Surrogate-model predictions

estimated r2SCAN+rVV10 gives Fm-3m KBr(100) on Fm-3m Cs2ZrCl6(100) a separation work of 0.16 J/m^2. estimated r2SCAN+rVV10 gives a film of VRh₃(100) on HoMg(100) a separation work of 4.31 J/m^2. estimated r2SCAN+rVV10 gives Pm-3m NbRh3(110) on Cmce CoGe2(111) a separation work of 3.87 J/m^2. estimated r2SCAN+rVV10 predicts that a film of AlInP₂(112) [zincblende (110)] on Ba₃As₁₄(010) has a separation work of 0.64 J/m^2. estimated r2SCAN+rVV10 gives Ti(0001) on HfN(110) (rock salt structure) (remark: this method has passed no lab check, and failed one on pairs that react) an ideal work of separation (W_sep) of 4.56 J/m^2. estimated r2SCAN+rVV10 predicts that a film of YAg(110) on CaAg(010) has a separation work of 1.41 J/m^2. estimated r2SCAN+rVV10 predicts that a film of t-HfO₂(100) on BeF₂(101̄0) has a separation work of 1.57 J/m^2. estimated r2SCAN+rVV10 gives a film of hexagonal La(0001) on rock-salt NbN(100) a separation work of 2.38 J/m^2.